Values estimated by a neural network for known or invented materials

| formula | symmetry | system | functional | remark | result |
|---|---|---|---|---|---|
| CrAl35As18P18 | Pm | (001) surface | ML-r²SCAN | - | surface energy 1.01 J/m2 |
| cubic Re₆Ca₄O₁₉ | Pn3̄ | - | ML-HSE06 | - | predicted band gap 0.08 eV |
| cubic Hg₃Si₄Se₃ | Im3̄m | - | ML-HSEsol | without LO-TO splitting | top optical phonon 461 cm-1 |
| orthorhombic Zn₃Au₂Cu₃ (001) surface | Pmmm | - | ML-r²SCAN | - | surface energy 1.17 J/m2 |